- LiZn$_{2}$F$_{5}$ (lithium zinc fluoride) (space group Cmcm), (110) slab, from the bulk band edges: ML-r²SCAN ionization potential (IP) 8.03 eV
- BaZnTa$_{2}$O$_{7}$ (barium zinc tantalum oxide) (space group P$\bar{1}$), (1$\bar{1}$1) slab, from the bulk band edges: ML-r²SCAN ionization potential (IP) 6.94 eV
- Hf1 Pt1 Se6 Te1 (space group P3m1), (11$\bar{2}$3) slab, from the bulk band edges: ML-r2SCAN+rVV10 ionization potential (IP) 5.29 eV
- RbLa$_{2}$CuSe$_{4}$ (rubidium lanthanum copper selenide) (space group Cmcm), (010) slab, from the bulk band edges: ML-r2SCAN+rVV10 ionization potential (IP) 2.96 eV
- SrSn$_{2}$O$_{6}$ (strontium tin oxide) (space group P$\bar{3}$1m), (10$\bar{1}$0) slab, from the bulk band edges: ML-HSE06 ionization potential (IP) 7.45 eV
- Li$_{3}$TiV$_{2}$O$_{6}$ (lithium titanium vanadium oxide) (space group P$\bar{1}$), (010) slab, from the bulk band edges: ML-r2SCAN+U ionization potential (IP) 3.01 eV
- Cs$_{2}$RbBiTe$_{3}$ (cesium rubidium bismuth telluride) (space group R3m), (0001) slab, from the bulk band edges: ML-r2SCAN+rVV10 ionization potential (IP) 3.15 eV
- C$_{14}$H$_{18}$N$_{12}$NiO$_{8}$ (space group P$\bar{1}$), (011) slab, from the bulk band edges: ML-HSE06 ionization potential (IP) 6.82 eV